Surrogate-model predictions

{"formula": "SiC", "sg": "P63mc", "case": "N migration by the vacancy mechanism, 4H, on Si's site, paired with a vacancy of Si, charge -1", "xc": "ML-hybrid DFT (HSE06)", "migration barrier [eV]": 5.61}
{"formula": "β-Si₃N₄", "case": "H-K pair (Hᵢ–K_Si)", "xc": "ML-estimated hybrid DFT (HSE06)", "association energy for K_Si⁺ + Hᵢ⁺ → (K_Si–Hᵢ)²⁺ (energy released on pairing) [eV]": 0.7}
{"formula": "monoclinic Ga₂O₃", "case": "C-S pair (Cᵢ–S_O)", "xc": "ML-estimated hybrid DFT (HSE06)", "association energy for S_O⁰ + Cᵢ⁰ → (S_O–Cᵢ)⁰ (energy released on pairing) [eV]": 0.08}
{"formula": "molybdenite (MoS₂)", "sg": "P6₃/mmc", "case": "Cr-B pair (Crᵢ–B_Mo)", "xc": "surrogate hybrid DFT (HSE06)", "association energy for B_Mo²⁻ + Crᵢ⁺ → (B_Mo–Crᵢ)⁻ (energy released on pairing) [eV]": 2.73}
{"formula": "bixbyite In₂O₃", "sg": "Ia-3", "case": "interstitial vanadium next to an In vacancy", "xc": "ML-predicted hybrid DFT (HSE06)", "remark": "shallow levels aren't counted", "(+/0) defect level above the top of the valence band [eV]": 1.73}
{"formula": "B1 MgO", "case": "Re-Ag pair (Re_Mg–Ag_Mg)", "xc": "ML-hybrid DFT (HSE06)", "association energy for Ag_Mg⁰ + Re_Mg²⁺ → (Ag_Mg–Re_Mg)²⁺ (energy released on pairing) [eV]": 1.13}
{"formula": "monoclinic HfO₂", "sg": "P2₁/c", "case": "Hf-Sn pair (Hfᵢ–Sn_Hf)", "xc": "ML-predicted hybrid DFT (HSE06)", "association energy for Sn_Hf²⁻ + Hfᵢ⁰ → (Sn_Hf–Hfᵢ)²⁻ (energy released on pairing) [eV]": 1.28}
{"formula": "diamond cubic Si", "case": "Co-Pt pair (Coᵢ–Pt_Si)", "xc": "ML-hybrid DFT (HSE06)", "association energy for neutral pair from neutral constituents (energy released on pairing) [eV]": 1.24}
{"formula": "monoclinic ZrO2", "sg": "P21/c", "case": "Mg on Zr's site next to interstitial Mn", "xc": "estimated hybrid DFT (HSE06)", "remark": "shallow levels aren't counted", "(+/0) defect level above the top of the valence band [eV]": 2.52}
{"formula": "Si₂N₂O", "sg": "Cmc2₁", "case": "Te-B pair (Te_O–B_Si)", "xc": "ML-estimated hybrid DFT (HSE06)", "association energy for B_Si⁻ + Te_O⁰ → (B_Si–Te_O)⁻ (energy released on pairing) [eV]": 0.97}
{"formula": "rhombohedral AlLaO₃", "sg": "R-3c", "case": "Ta-C pair (Ta_Al–C_O)", "xc": "ML-hybrid DFT (HSE06)", "remark": "shallow levels aren't counted", "(4+/2+) defect level above the top of the valence band [eV]": 2.23}
{"formula": "Al2O3", "sg": "R-3c", "case": "Mo migration by the interstitial mechanism, corundum, charge 0", "xc": "ML-estimated hybrid DFT (HSE06)", "migration barrier [eV]": 2.74}
{"formula": "zinc-blende BN", "case": "Ge diffusing interstitially, doubly positive", "xc": "ML-predicted DFT (r2SCAN)", "migration barrier [eV]": 2.72}
{"formula": "2H-WSe₂", "case": "Si-Nb pair (Si_W–Nb_W)", "xc": "ML-predicted hybrid DFT (HSE06)", "remark": "shallow levels aren't counted", "acceptor ionization energy (0/-) [eV]": 0.07}
{"formula": "zinc-blende GaP", "sg": "F-43m", "case": "S on P's site next to interstitial vanadium (V, which isn't a vacancy)", "xc": "ML-hybrid DFT (HSE06)", "remark": "shallow levels aren't counted", "(+/0) defect level above the top of the valence band [eV]": 1.96}
{"formula": "zinc-blende ZnTe", "case": "C diffusing interstitially, net charge 0", "xc": "ML-estimated DFT (r2SCAN)", "migration barrier [eV]": 0.62}
{"formula": "BAs", "sg": "F-43m", "case": "Sb migration by the interstitial mechanism, zinc-blende, charge +1", "xc": "ML-predicted DFT (r2SCAN)", "migration barrier [eV]": 1.83}
{"formula": "diamond-cubic C", "case": "Be diffusing interstitially, doubly positive", "xc": "ML-estimated DFT (r2SCAN)", "migration barrier [eV]": 1.12}
{"formula": "bixbyite Y₂O₃", "case": "P diffusing interstitially, singly negative", "xc": "ML-estimated DFT (r2SCAN)", "migration barrier [eV]": 1.34}
{"formula": "CdTe", "sg": "F-43m", "case": "Sr migration by the vacancy mechanism, zinc-blende, on Cd's site, paired with a vacancy of Cd, charge -2", "xc": "ML-predicted DFT (r2SCAN)", "migration barrier [eV]": 1.48}
{"formula": "zinc-blende GaSb", "case": "Pt diffusing interstitially, doubly positive", "xc": "surrogate DFT (r2SCAN)", "migration barrier [eV]": 0.77}
{"formula": "zinc-blende ZnS", "case": "Y-P pair (Y_Zn–P_S)", "xc": "ML-estimated hybrid DFT (HSE06)", "association energy for neutral pair from neutral constituents (energy released on pairing) [eV]": 3.23}
{"formula": "zinc-blende GaAs", "case": "Co-C pair (Coᵢ–Cᵢ)", "xc": "ML-hybrid DFT (HSE06)", "association energy for Cᵢ⁻ + Coᵢ⁺ + e⁻ → (Cᵢ–Coᵢ)⁻ (energy released on pairing) [eV]": 0.98}
{"formula": "zircon (ZrSiO₄)", "case": "interstitial vanadium next to Al on the Si site", "xc": "surrogate hybrid DFT (HSE06)", "remark": "shallow levels aren't counted", "(-/2-) defect level above the top of the valence band [eV]": 6.16}